Formula & Symmetry & Theory & Estimated band gap [eV] \\
\hline
Na3BiGa2S6 & P-1 & ML-r²SCAN & 2.68 \\
cubic double perovskite Sr2CaWO6 & - & ML-r²SCAN & 3.25 \\
Al6 Au5 Ga1 & No. 71 & ML-r²SCAN & 0.00 \\
Hf8MnCu3 & P4/mmm & ML-r²SCAN & 0.00 \\
Co3 Mn3 O16 Pb2 & No. 8 & ML-r2SCAN+U & 1.19 \\
Al8 Ca1 N1 Na7 O15 & No. 1 & ML-r²SCAN & 3.15 \\
Pt1 Se4 Te2 & No. 65 & ML-r2SCAN+rVV10 & 0.00 \\
BiSb & P4/mmm & ML-r2SCAN+rVV10 & 0.00 \\